Calculated results with some random noise added

approximate hybrid DFT (HSE06) run on m-HfO2, defect pair of a substitutional yttrium impurity at the hafnium site and a substitutional sulfur impurity at the oxygen site (Y_Hf–S_O) (remark: S_O–Y_Hf(+7) may not be converged; the host may rearrange around S_O–Y_Hf(+5); S_O–Y_Hf(+5) may not be converged; a level of S_O–Y_Hf may be missing) finished: transition level below conduction band (+7/+5) = 5.53 eV
approximate hybrid DFT (HSE06) run on Cu2O in Pn-3m, defect pair of a missing oxygen atom and a substitutional magnesium impurity at the copper site (V_O–Mg_Cu) (remark: Mg_Cu–v_O(0) has rearranged away from the named sites) finished: binding energy (positive if they attract) (Mg_Cu(0) + v_O(0) → Mg_Cu–v_O(0)) = 0.02 eV
approximate hybrid DFT (HSE06) run on AlN, defect pair of a missing aluminum atom and a substitutional calcium impurity at the aluminum site (V_Al–Ca_Al) (remark: Ca_Al–v_Al can rearrange into a lower defect; v_Al can rearrange into a lower defect) finished: binding energy (positive if they attract) (Ca_Al(-1) + v_Al(-1) → Ca_Al–v_Al(-2)) = -0.07 eV
approximate hybrid DFT (HSE06) run on alpha-quartz SiO2, defect pair of a substitutional sulfur impurity at the oxygen site and a substitutional carbon impurity at the oxygen site (S_O–C_O) finished: binding energy (positive if they attract) (between neutral defects) = 0.41 eV
approximate hybrid DFT (HSE06) run on tetragonal SnO, defect pair of the hydrogen interstitial and a substitutional yttrium impurity at the tin site (H_i–Y_Sn) (remark: at or just beyond a band edge in HSE06) finished: transition level below conduction band (+2/0) = 0.42 eV
approximate hybrid DFT (HSE06) run on hexagonal La2O3, defect pair of a missing lanthanum atom and a substitutional aluminum impurity at the lanthanum site (V_La–Al_La) (remark: the host may rearrange around Al_La–v_La(-1); Al_La–v_La can rearrange into a lower defect; the host may rearrange around v_La(-1)) finished: binding energy (positive if they attract) (Al_La(0) + v_La(-1) → Al_La–v_La(-1)) = 0.06 eV
approximate hybrid DFT (HSE06) run on corundum (Al2O3), defect pair of a missing aluminum atom and a substitutional lanthanum impurity at the aluminum site (V_Al–La_Al) (remark: La_Al–v_Al(-3) may not be converged; La_Al–v_Al can rearrange into a lower defect; v_Al can rearrange into a lower defect) finished: binding energy (positive if they attract) (Fermi level at the conduction band's bottom) = 0.56 eV
approximate hybrid DFT (HSE06) run on rhombohedral AlLaO3, defect pair of a substitutional magnesium impurity at the aluminum site and a substitutional magnesium impurity at the aluminum site (Mg_Al–Mg_Al) finished: binding energy (positive if they attract) (Fermi level at mid-gap) = -0.29 eV